Crystal; Symmetry; System; Functional; Remark; ε(0/-) − Ev [eV]
CdSnP2 (cadmium tin phosphide); I-42d, no. 122; Co_Sn defect; ML-hybrid DFT (HSE06); further charges may be stable; 0.3
Ag2GeTe2S; Cmc21, no. 36; N_Te defect; ML-DD-RSH-CAM; further charges may be stable; 0.1
CsPbBi; Pnma; Cs vacancy; ML-hybrid DFT (HSE06); further charges may be stable; 0.1
Bi2(SeO3)3 (bismuth selenite); P21/c, no. 14; N_O defect; ML-hybrid DFT (HSE06); further charges may be stable; 1.5
ordered W0.5Mo0.5S2; P-3m1, no. 164; Va_W defect; ML-r2SCAN+rVV10 with HSE06 band edges; further charges may be stable; 0.4
CdRb2GeTe3S; Cm, no. 8; Va_Rb defect; ML-hybrid DFT (HSE06); further charges may be stable; 0.2
Al2SrSb2N2O14; Pm, no. 6; C_Sb defect; ML-r2SCAN with HSE06 band edges; further charges may be stable; 2.1
laurionite-type barium hydroxide iodide; -; N_O defect; ML-hybrid DFT (HSE06); further charges may be stable; 2.8
CrSeO4H; P-1, no. 2; Va_H defect; ML-r2SCAN with HSE06 band edges; further charges may be stable; 1.6
orthorhombic calcium tin oxide; -; N_O defect; ML-hybrid DFT (HSE06); further charges may be stable; 2.6
NaCaSiO4H; P21, no. 4; Al_Si defect; ML-r2SCAN with HSE06 band edges; further charges may be stable; 1.6
WBi2Cu3NO11; R-3, no. 148; Va_W defect; ML-hybrid DFT (HSE06); further charges may be stable; 0.5
InBiS3; Pnma; In on Bi's site; ML-r2SCAN+rVV10 with HSE06 band edges; further charges may be stable; 2.0
SiC; F-43m; U on Si's site; ML-DD-RSH-CAM; further charges may be stable; 2.5
Cs2GaAlSe4; P1; Al on Ga's site; ML-hybrid DFT (HSE06); further charges may be stable; 3.3
AgCuAl2Te4; I-4; N on Te's site; ML-DD-RSH-CAM; further charges may be stable; 0.1